A fitted model's guesses for known or invented materials.

Cu2InO4 (space group C2/c), (110) surface; ML-DFT (r2SCAN); adsorption energy of NH3 by r2SCAN: -1.48 eV
Sc2MoN4 (space group Pnma), (113) surface; ML-r²SCAN+D4; surface energy: 1.56 J/m2
BaSe (space group Fm-3m), Nd substitutional on Ba; ML-r²SCAN+rVV10 with HSE06 band edges (remark: further charges may be stable; 4f levels left out); transition level above valence band (+1/0): 2.76 eV
CaSe (space group Fm-3m), Al on Ca's site; ML-hybrid DFT (HSE06) (remark: further charges may be stable); transition level above valence band (+1/0): 2.47 eV